Surrogate-model predictions

alpha-CaF2, Ti_Ca-Cr_i complex by estimated HSE06 → complex binding energy for neutral defects (energy released on pairing) 0.98 eV